# Properties predicted by machine learning for possibly hypothetical materials

La₂AuZn₃ (Pmm2) by ML-DFT (r2SCAN) => plasma frequency 3.82 eV
amorphous Sb₃₂Se₆₈ by an ML model of a learned potential => density 5.15 g/cm³